The following values are all machine-learning estimates of the named functional's results, rather than calculations or measurements. Some random noise has been added.

The stepwise interstitial binding energy for an interstitial Pd atom trapped by a vacancy decorated with one Mg on adjacent substitutional sites in α-Ge (remark: all defects neutral), according to surrogate DFT-HSE06, is 2.33 eV.
What does surrogate DFT-HSE06 give for the complex binding energy (neutral defects, energy released on pairing) of Sb on Si's site next to W on Ge's site in zinc-blende SiGe (F-43m, an ordered alloy)? 1.1 eV.
The short answer is that the surrogate DFT-HSE06 interstitial-to-cluster binding energy for one Cu atom in an interstitial position held at the Al2V complex in diamond cubic Si (Fd-3m) (remark: all defects neutral) is 2.6 eV.
Within surrogate DFT-HSE06, the Eb (positive means attraction) for neutral pair from neutral constituents for the (Ca_Si–Pt_i) defect complex in diamond cubic silicon (No. 227) comes to 3.3 eV.
Modelling the S_i defect held at a cluster of one B substituted next to a vacancy in diamond cubic Si (Fd-3m) (remark: all defects neutral) with surrogate DFT-HSE06, one finds that the incremental interstitial binding energy is 5.8 eV.
Method: surrogate DFT-HSE06; property: binding energy (positive if they attract) (between neutral defects); structure: Al on Ge's site next to Be on Si's site in zinc-blende SiGe (F-43m, an ordered alloy); value: 0.4 eV.
